## Ca3(BO3)P (P6_3/mmc), oxygen-on-phosphorus antisite (OP)
ML-DD-RSH-CAM results
remark: further charges may be stable
(+1/0) CTL above the VBM: 2.31 eV

## barium manganese iron sulfide BaMnFeS4 (C2/m), sulfur-on-manganese antisite (SMn)
ML-HSE06 results
remark: further charges may be stable
(+1/0) CTL above the VBM: 0.50 eV

## Cs3Al3Si20 (Pm-3n), Si vacancy
ML-HSE06 results
remark: further charges may be stable
(+1/0) CTL above the VBM: 0.33 eV

## Rb2Nb4P2H2S23 (C2/c), native sulfur interstitial (S_i)
ML-r²SCAN+rVV10 with HSE06 band edges results
remark: further charges may be stable
(+1/0) CTL above the VBM: 0.40 eV

## NH4RbF2 (Pnma), H vacancy
ML-r²SCAN with HSE06 band edges results
remark: further charges may be stable
(+1/0) CTL above the VBM: 2.22 eV

## Sr2PO3N (Pnma), nitrogen vacancy (VN)
ML-r²SCAN with HSE06 band edges results
remark: further charges may be stable
(+1/0) CTL above the VBM: 3.94 eV

## lithiowodginite (LiTa3O8), oxygen vacancy (VO)
ML-DD-RSH-CAM results
remark: further charges may be stable
(+1/0) CTL above the VBM: 4.92 eV

## RbYS2 (R-3m), N on S's site
ML-r²SCAN+rVV10 with HSE06 band edges results
remark: further charges may be stable
(+1/0) CTL above the VBM: 0.76 eV